Task: estimate the ML-r²SCAN result for the a-Al2O3/Ru3Sr interface, with 2 interfacial O atoms per nm² (remark: a learned potential made the glass).
Answer: unrelaxed work of separation 2.13 J/m²

Q: What does ML-r²SCAN give for the a-SiO2/AlLa interface (remark: a learned potential made the glass)?
A: The unrelaxed work of separation is 2.12 J/m².